# Values estimated by a neural network for materials that may not exist

Task: estimate the ML-r²SCAN+rVV10 result for Ir(110) [Fm-3m]/CdSe(110) [F-43m] (remark: this method failed a lab check).
Answer: interfacial work of separation 2.21 J/m²

Task: estimate the ML-HSE06 result for the (001) face of zinc orthosilicate [P2_1/c, no. 14] (from the bulk band edges).
Answer: ionisation energy 8.69 eV

Task: estimate the ML-HSE06 result for GeO5W [Pnma, no. 62].
Answer: high-frequency relative permittivity 3.69

Task: estimate the ML-HSE06 on a learned potential's paths result for calcium vacancy hopping in PdCaSrO3 [C2/m, no. 12] (ion charge: 2, path: the easiest).
Answer: migration energy barrier 1.53 eV

Task: estimate the ML-r²SCAN+rVV10 with HSE06 band edges result for NbAu2(11-20) [P6/mmm] on a ZnSnSb2(110) [I-42d] substrate (remark: this method failed a lab check).
Answer: n-SBH 0.20 eV

Q: What does ML-r²SCAN+rVV10 give for double-layer As4Te3Se3 (remark: this method failed a lab check)?
A: The work of adhesion is 0.332 J/m².

Task: estimate the ML-r²SCAN+rVV10 result for Al4In3Ge6Te3S6 [Pnma].
Answer: predicted energy gap 0.04 eV

Q: What does ML-r2SCAN give for a-SiO2/a-HfO2 (oxide layer: 50% Ta + 50% Tl) (remark: a learned potential made the glass; this method failed a lab check; the HfO2 is largely crystalline)?
A: The threshold voltage shift is -0.667 V.

Q: What does ML-r²SCAN+rVV10 give for the (112) face of HfInCuSe4 [Imma, no. 74] (from the bulk band edges)?
A: The ionisation energy is 5.42 eV.

Task: estimate the ML-r²SCAN with HSE06 band edges result for antisite gallium on the copper sublattice in Ga2CuSeS2 [I-4m2, no. 119] (in the growth that favours it most) (remark: further charges may be stable).
Answer: E_form (E_F at midgap) 0.89 eV

Q: What does ML-r2SCAN give for SnBe2GeAs4 [P1, no. 1]?
A: The high-frequency relative permittivity is 11.4.

Task: estimate the ML-r2SCAN result for the (001) surface of Ti9In4N13 [C2].
Answer: work function 3.85 eV

Task: estimate the ML-r²SCAN+D3 result for a-Te0.43Se0.3As0.18Al0.09 (remark: a learned potential made the glass).
Answer: formation energy -0.07 eV atom⁻¹

Q: What does ML-r2SCAN give for CuHfYF9 [P2/c, no. 13]?
A: The predicted energy gap is 1.58 eV.

Task: estimate the ML-r2SCAN result for Sr8Si4Pd9Au2 [P1].
Answer: predicted energy gap 0.00 eV

Task: estimate the ML-r2SCAN result for Mg2Li [P-3m1, no. 164].
Answer: B_0 30.9 GPa